Read every value below as a machine-learned estimate of what the stated method would give, not as a calculation or measurement. Some random noise has been added.

The surrogate HSE06 hybrid DFT data give the binding energy of the complex for neutral defects (> 0 is attractive) for a nearest-neighbor $\mathrm{Ga_{Si}}$–$\mathrm{Na_{Ge}}$ pair in zincblende SiGe (an ordered alloy) as about 0.90 eV.
The predicted binding energy (positive if they attract) (between neutral defects) for substitutional Ge neighboring substitutional Sc in diamond cubic silicon (Fd-3m), using surrogate HSE06 hybrid DFT, is 0.2 eV.
This section concerns Li on Si's site next to interstitial Ru in diamond cubic Si (Fd-3m), whose pair binding energy for neutral pair from neutral constituents (positive means attraction) in surrogate HSE06 hybrid DFT is about 2.73 eV.
With the surrogate HSE06 hybrid DFT functional, the Eb for neutral pair from neutral constituents (positive means attraction) for Si on O's site next to interstitial S in theta-Al2O3 (C2/m) works out to about 3.7 eV.
With surrogate HSE06 hybrid DFT, the pair binding strength (energy by which the neutral pair lies below its separate neutral constituents) for MoSe2 monolayer containing oxygen on the Se sublattice and carbon on the Mo sublattice as nearest neighbours is about 0.2 eV.
We consider a Va_O-Zn_i pair in cuprite (Cu2O), for which the surrogate HSE06 hybrid DFT complex binding energy (neutral defects, energy cost of separating the pair) is 1.6 eV.
Surrogate HSE06 hybrid DFT puts the E_b (neutral pair from neutral constituents, positive means attraction) for a P–P defect pair (PSe–PW) in 2H-tungsten(IV) selenide (P6_3/mmc, no. 194) at about 0.18 eV.
Evaluating the binding energy (positive if they attract) (between neutral defects) for the Y_In–Ru_i pair in CuAu-type In0.5Ga0.5As (modeled as an ordered alloy) with surrogate HSE06 hybrid DFT gives about 0.9 eV.
Next is the complex formed when an interstitial zinc atom joins the Bi3V cluster in diamond cubic silicon (Fd-3m), where surrogate HSE06 hybrid DFT puts the sequential binding energy (energy with which the preformed neutral cluster holds one further neutral interstitial) at about 2.6 eV.
For an extra boron atom between lattice sites at the buried interface of La-covered Si (110) (remark: an idealized interface), the segregation energy (negative when the best interface site is more stable than a site inside the semiconductor) expected from surrogate r2SCAN meta-GGA is -3.52 eV.
Evaluating the binding energy (positive if they attract) (between neutral defects) for a complex of a Cl interstitial and Bi at the S position in 2H-molybdenum disulfide with surrogate HSE06 hybrid DFT gives 0.25 eV.
Here the binding energy of the complex for neutral pair from neutral constituents (positive = bound) for C on Ge's site next to interstitial Co in zinc-blende SiGe (F-43m, an ordered alloy) is given by surrogate HSE06 hybrid DFT as 0.9 eV.
The short answer is that the surrogate r²SCAN+rVV10 work of separation (relaxed separated slabs minus the joined interface, per unit area, with the impurity on its preferred side) for K (110) in contact with TiAl-terminated Ti3AlC (001) across an interface containing fluorine at 12.3 atoms per nm² (remark: this method has passed no lab check, and failed one on pairs that react) is 0.5 J m⁻².
